## trigonal SrCoPuO6 [P-31c, no. 163], temperature: 300 K
ML-r²SCAN+U results
median v_g of heat-carrying phonons: 2.5 km/s

## BaBe(CN2)2 [Pbca], at 300 K
ML-DFT-r2SCAN results
median v_g of heat-carrying phonons: 2.4 km/s

## Rb2Li3GaO4 [Ibam], at 300 K
ML-DFT-r2SCAN results
median v_g of heat-carrying phonons: 2.5 km/s

## Sn(IO3)4 [P-1], at 300 K
ML-r²SCAN+rVV10 results
median v_g of heat-carrying phonons: 1.9 km/s

## MgSF4 [Cmmm], at 300 K
ML-r²SCAN+U results
median v_g of heat-carrying phonons: 3.4 km/s

## monoclinic AgBi2NbO6 [P21/c, no. 14], temperature: 300 K
ML-DFT-r2SCAN results
median v_g of heat-carrying phonons: 1.7 km/s

## half-Heusler YPtSb, temperature: 300 K
ML-DFT-r2SCAN results
median v_g of heat-carrying phonons: 2.1 km/s

## rhombohedral MgSr7MnTi7O24 [R3m, no. 160], temperature: 300 K
ML-r²SCAN+U results
median v_g of heat-carrying phonons: 3.4 km/s

## trigonal Rb2PdTeO6 [P-3m1, no. 164], temperature: 300 K
ML-DFT-r2SCAN results
median v_g of heat-carrying phonons: 3.9 km/s

## orthorhombic ordered Mg0.75Hg0.25O [Pmn21, no. 31], temperature: 300 K
ML-DFT-r2SCAN results
median v_g of heat-carrying phonons: 2.4 km/s

## orthorhombic K4LaPrF10 [Pnma, no. 62], temperature: 300 K
ML-DFT-r2SCAN results
median v_g of heat-carrying phonons: 2.1 km/s

## UZnFePb2F12 [Cmmm], at 300 K
ML-r²SCAN+U results
median v_g of heat-carrying phonons: 1.7 km/s

## trigonal Ba3Sc2WO9 [P-3m1, no. 164], temperature: 300 K
ML-DFT-r2SCAN results
median v_g of heat-carrying phonons: 3.0 km/s

## orthorhombic Mg3SiO4Br2 [Pnma, no. 62], temperature: 300 K
ML-DFT-r2SCAN results
median v_g of heat-carrying phonons: 2.7 km/s

## tetragonal La2GaO3N [I4mm, no. 107], temperature: 300 K
ML-DFT-r2SCAN results
median v_g of heat-carrying phonons: 3.2 km/s

## orthorhombic YCuWO6 [Pna21, no. 33], temperature: 300 K
ML-DFT-r2SCAN results
median v_g of heat-carrying phonons: 2.9 km/s

## MgMoSbO6 [P-31c], at 300 K
ML-r²SCAN+U results
median v_g of heat-carrying phonons: 3.4 km/s

## trigonal Rb3NaZn2H8 [P-3m1, no. 164], temperature: 300 K
ML-DFT-r2SCAN results
median v_g of heat-carrying phonons: 1.8 km/s

## orthorhombic FrEuBr3 [Cmcm, no. 63], temperature: 300 K
ML-r²SCAN+rVV10 results
median v_g of heat-carrying phonons: 1.19 km/s

## trigonal Ca5Ta4O15 [P-3c1, no. 165], temperature: 300 K
ML-DFT-r2SCAN results
median v_g of heat-carrying phonons: 3.0 km/s

## Ba4B2PtS6 [Cmcm], at 300 K
ML-DFT-r2SCAN results
median v_g of heat-carrying phonons: 1.9 km/s

## orthorhombic Ga(ClO3)3 [Cccm, no. 66], temperature: 300 K
ML-DFT-r2SCAN results
median v_g of heat-carrying phonons: 2.2 km/s

## cubic RaBa3O4 [Pm-3m, no. 221], temperature: 300 K
ML-DFT-r2SCAN results
median v_g of heat-carrying phonons: 2.2 km/s

## orthorhombic Ca7CdGe16O40 [I212121, no. 24], temperature: 300 K
ML-DFT-r2SCAN results
median v_g of heat-carrying phonons: 3.2 km/s

## W3Mo2O15 [Cc], at 300 K
ML-DFT-r2SCAN results
median v_g of heat-carrying phonons: 2.3 km/s

## orthorhombic Ba2Mg6AsP2N5 [Cmce, no. 64], temperature: 300 K
ML-DFT-r2SCAN results
median v_g of heat-carrying phonons: 3.0 km/s

## AlGa3P4 [P-43m], at 300 K
ML-DFT-r2SCAN results
median v_g of heat-carrying phonons: 3.4 km/s

## monoclinic RhAsO3 [C2/m, no. 12], temperature: 300 K
ML-DFT-r2SCAN results
median v_g of heat-carrying phonons: 2.9 km/s

## YHSe [P63/mmc], at 300 K
ML-DFT-r2SCAN results
median v_g of heat-carrying phonons: 2.5 km/s

## trigonal Er2O2Te [P-3m1, no. 164], temperature: 300 K
ML-DFT-r2SCAN results
median v_g of heat-carrying phonons: 2.1 km/s

## triclinic K6Li3BP3O13 [P-1, no. 2], temperature: 300 K
ML-DFT-r2SCAN results
median v_g of heat-carrying phonons: 2.6 km/s

## Be2PbSiP4 [I-4], at 300 K
ML-r²SCAN+rVV10 results
median v_g of heat-carrying phonons: 2.9 km/s